Machine-learning estimates, not calculations

trigonal GeO₂(101̄1) on B1 LuN(100) by ML-predicted r2SCAN+rVV10 => work of separation per unit area 1.88 J m⁻²
film of Ag(111) on WC-terminated W₂C(110) (ζ-Fe2N structure) by ML-predicted r2SCAN+rVV10 (remark: this method has passed no lab check, and failed one on pairs that react) => interface separation energy 2.34 J m⁻²
tetragonal NbRu(101) on tetragonal InGaSb₂(100) [zincblende (110)] by ML-predicted r2SCAN+rVV10 (remark: this method failed a lab check: work of separation) => work of separation per unit area 2.27 J m⁻²
face-centered cubic Pt(110) on tetragonal Nb₃Si₂(110) by ML-predicted r2SCAN+rVV10 => work of separation per unit area 6.09 J m⁻²
tetragonal YB₄(100) on hexagonal Ti₂GaC(0001) by ML-predicted r2SCAN+rVV10 => work of separation per unit area 3.14 J m⁻²
orthorhombic CrB(010) on orthorhombic PtGe₂(101) by ML-predicted r2SCAN+rVV10 => work of separation per unit area 3.62 J m⁻²
tetragonal FePt(101) on tetragonal Co₂B(211) by ML-predicted r2SCAN+rVV10 => work of separation per unit area 3.9 J m⁻²
rhombohedral Bi(011̄2) on hexagonal NbN(101̄0) by ML-predicted r2SCAN+rVV10 => work of separation per unit area 0.77 J m⁻²